Machine-learning estimates, not calculations

Task: estimate the ML-predicted r²SCAN+rVV10 result for P6/mmm LaGa2(0001) on Fm-3m ZrN(100).
Answer: ideal work of separation (W_sep) 1.76 J/m2

Task: estimate the ML-predicted r²SCAN+rVV10 result for Mo3Si(100) (Pm-3n) deposited on NbP(001) (I41md).
Answer: ideal work of separation (W_sep) 5.19 J/m2

Q: What does ML-predicted r²SCAN+rVV10 give for Pm-3m MgAg(110) on P-1 Nb2Se9(001) (remark: this method failed a lab check: work of separation)?
A: The ideal work of separation (W_sep) is 1.14 J/m2.

Q: What does ML-predicted r²SCAN+rVV10 give for Pt3Ge2(101) (Pnma) deposited on Y4C5(110) (Pbam)?
A: The ideal work of separation (W_sep) is 2.38 J/m2.

Task: estimate the ML-predicted r²SCAN+rVV10 result for TiGa3(112) (I4/mmm) deposited on LaMg(110) (Pm-3m).
Answer: ideal work of separation (W_sep) 2.24 J/m2

Q: What does ML-predicted r²SCAN+rVV10 give for Fm-3m Ir(111) on Pnma YAlO3(001) (remark: this method failed a lab check: work of separation)?
A: The ideal work of separation (W_sep) is 1.57 J/m2.

Task: estimate the ML-predicted r²SCAN+rVV10 result for WP2(021) (Cmc21) deposited on Zr(10-10) (P63/mmc).
Answer: ideal work of separation (W_sep) 4.96 J/m2

Task: estimate the ML-predicted r²SCAN+rVV10 result for YSi2(001) (I41/amd) deposited on SrNbO3(101) (Pnma).
Answer: ideal work of separation (W_sep) 2.32 J/m2